| crystal | functional | remark | electron barrier from the semiconductor into the insulator [eV] |
|---|---|---|---|
| InGaAs₂ with an a-B₀.₈Al₀.₂O₁.₅ overlayer | ML-r²SCAN with hybrid band edges | a learned potential made the glass; this method failed a lab check | 4.91 |
| Ga₂AsSb with an a-Nb₀.₇B₀.₃O₂.₂ overlayer | ML-r²SCAN with hybrid band edges | a learned potential made the glass; this method failed a lab check | 1.04 |
| Ga₂AsSb with an a-Nb₀.₈Ti₀.₂O₂.₄ overlayer | ML-r²SCAN with hybrid band edges | a learned potential made the glass; this method failed a lab check | 0.96 |
| GaN with an a-Ta₀.₈Tb₀.₂O₂.₃ overlayer | ML-r²SCAN with hybrid band edges | a learned potential made the glass; this method failed a lab check; 4f levels left out | 1.44 |
| amorphous P2S5 on InGaAs2 | ML-r²SCAN with hybrid band edges | a learned potential made the glass; this method failed a lab check | 2.75 |
| amorphous Nb2Ge2O9 on GaN | ML-r²SCAN with hybrid band edges | a learned potential made the glass; this method failed a lab check | 1.16 |
| GaN with an a-La₀.₆Y₀.₄O₁.₂₉N₀.₁₄ overlayer | ML-r²SCAN with hybrid band edges | a learned potential made the glass; this method failed a lab check | 1.23 |
| GaN with an a-Ga₀.₉La₀.₁O₁.₀₉N₀.₂₇ overlayer | ML-r²SCAN with hybrid band edges | a learned potential made the glass; this method failed a lab check | 0.43 |
| 4H-SiC with an a-Y₀.₈Ge₀.₂O₁.₁₆N₀.₂₉ overlayer | ML-r²SCAN with hybrid band edges | a learned potential made the glass; this method failed a lab check | 0.03 |
| GaAs with an a-In₂O₃ overlayer | ML-r²SCAN with hybrid band edges | a learned potential made the glass; this method failed a lab check | -1.39 |
| In₂AsP with an a-Ti₀.₈Er₀.₂O₁.₉ overlayer | ML-r²SCAN with hybrid band edges | a learned potential made the glass; this method failed a lab check; 4f levels left out | 1.74 |
| single-layer MoS₂ with an a-Al₀.₅Ti₀.₅O₁.₀₇N₀.₄₆ overlayer | ML-r²SCAN with hybrid band edges | a learned potential made the glass; this method failed a lab check | 0.84 |
| single-layer WSe₂ with an a-Ho₀.₈Ta₀.₂O₁.₇ overlayer | ML-r²SCAN with hybrid band edges | a learned potential made the glass; this method failed a lab check; 4f levels left out | 2.40 |
| amorphous Zr0.9La0.1O1.95 on 4H-SiC | ML-r²SCAN with hybrid band edges | a learned potential made the glass; this method failed a lab check | 0.30 |
| GaN with an a-Zr₀.₉Sr₀.₁O₁.₉ overlayer | ML-r²SCAN with hybrid band edges | a learned potential made the glass; this method failed a lab check | 1.50 |
| amorphous Zn0.9Hf0.1O1.1 on monolayer WS2 | ML-r²SCAN with hybrid band edges | a learned potential made the glass; this method failed a lab check | 0.39 |